Task: estimate the ML-r2SCAN+rVV10 result for AuN2Te (No. 2).
Answer: predicted volume deformation potential of the minimum direct band gap 0.3 eV

Task: estimate the ML-r2SCAN+rVV10 result for BiMgInBr6 (P1).
Answer: predicted volume deformation potential of the minimum direct band gap 2.6 eV

Task: estimate the ML-DFT-r2SCAN result for Y2ScCuBi2F16 (No. 5).
Answer: predicted volume deformation potential of the minimum direct band gap 0.1 eV

Q: What does ML-DFT-r2SCAN give for InLa2F9 (P321)?
A: The predicted volume deformation potential of the minimum direct band gap is -4.3 eV.

Task: estimate the ML-DFT-r2SCAN result for LiCuTa2O6 (No. 146).
Answer: predicted volume deformation potential of the minimum direct band gap 1.2 eV

Q: What does ML-r2SCAN+rVV10 give for GaSiSe (No. 166)?
A: The predicted volume deformation potential of the minimum direct band gap is -0.2 eV.

Q: What does ML-r2SCAN+rVV10 give for Zn3MnS4 (No. 156)?
A: The predicted volume deformation potential of the minimum direct band gap is 0.6 eV.

Task: estimate the ML-r2SCAN+rVV10 result for CsLi2BaBr5 (No. 123).
Answer: predicted volume deformation potential of the minimum direct band gap -0.2 eV

Task: estimate the ML-r2SCAN+U result for Sr2ScMoO6 (No. 14).
Answer: predicted volume deformation potential of the minimum direct band gap 0.9 eV

Task: estimate the ML-r2SCAN+rVV10 result for RaSrOTe (C2/c).
Answer: predicted volume deformation potential of the minimum direct band gap 0.8 eV

Q: What does ML-DFT-r2SCAN give for LiSiF5 (No. 15)?
A: The predicted volume deformation potential of the minimum direct band gap is -4.3 eV.

Task: estimate the ML-DFT-r2SCAN result for Gd3NiGaS7 (No. 173).
Answer: predicted volume deformation potential of the minimum direct band gap 0.9 eV

Task: estimate the ML-DFT-r2SCAN result for Cs3Bi2Cu3S6 (No. 215).
Answer: predicted volume deformation potential of the minimum direct band gap -0.5 eV

Q: What does ML-DFT-r2SCAN give for SrCu(SeO3)2 (No. 14)?
A: The predicted volume deformation potential of the minimum direct band gap is 0.1 eV.

Task: estimate the ML-DFT-r2SCAN result for CsMn(OCN)3 (No. 14).
Answer: predicted volume deformation potential of the minimum direct band gap 2.8 eV

Task: estimate the ML-DFT-r2SCAN result for BePbSiO4 (P212121).
Answer: predicted volume deformation potential of the minimum direct band gap 0.5 eV

Task: estimate the ML-DFT-r2SCAN result for CuScSnSeS2 (No. 148).
Answer: predicted volume deformation potential of the minimum direct band gap 0.3 eV

Q: What does ML-r2SCAN+rVV10 give for Sr5CaS6 (No. 12)?
A: The predicted volume deformation potential of the minimum direct band gap is 1.9 eV.

Task: estimate the ML-DFT-r2SCAN result for Ba4Al6O13 (No. 155).
Answer: predicted volume deformation potential of the minimum direct band gap -3.9 eV

Q: What does ML-DFT-r2SCAN give for CuTaGaO4 (Imma)?
A: The predicted volume deformation potential of the minimum direct band gap is -0.2 eV.

Task: estimate the ML-DFT-r2SCAN result for TiIrBi (No. 216).
Answer: predicted volume deformation potential of the minimum direct band gap -6.1 eV

Q: What does ML-DFT-r2SCAN give for LiSrZr2F11 (No. 87)?
A: The predicted volume deformation potential of the minimum direct band gap is -2.2 eV.

Q: What does ML-DFT-r2SCAN give for NaNH2 (No. 82)?
A: The predicted volume deformation potential of the minimum direct band gap is -3.1 eV.

Q: What does ML-DFT-r2SCAN give for CsNaY2S4 (No. 1)?
A: The predicted volume deformation potential of the minimum direct band gap is 1.8 eV.

Q: What does ML-r2SCAN+U give for SrMn2F10 (C2)?
A: The predicted volume deformation potential of the minimum direct band gap is -0.6 eV.

Task: estimate the ML-r2SCAN+U result for CuWO4 (No. 15).
Answer: predicted volume deformation potential of the minimum direct band gap 1.2 eV

Q: What does ML-r2SCAN+U give for Y4VO6 (No. 167)?
A: The predicted volume deformation potential of the minimum direct band gap is -0.2 eV.

Q: What does ML-DFT-r2SCAN give for RbScP2S6 (No. 43)?
A: The predicted volume deformation potential of the minimum direct band gap is 0.2 eV.

Task: estimate the ML-DFT-r2SCAN result for ZnSc2Ga2O7 (P3m1).
Answer: predicted volume deformation potential of the minimum direct band gap -5.0 eV

Q: What does ML-r2SCAN+rVV10 give for KNaCu6S4 (Cm)?
A: The predicted volume deformation potential of the minimum direct band gap is -0.2 eV.

Task: estimate the ML-r2SCAN+U result for Mn2FeO3F3 (No. 82).
Answer: predicted volume deformation potential of the minimum direct band gap -0.5 eV

Task: estimate the ML-DFT-r2SCAN result for Ba2Mg11O13 (C2/m).
Answer: predicted volume deformation potential of the minimum direct band gap -3.5 eV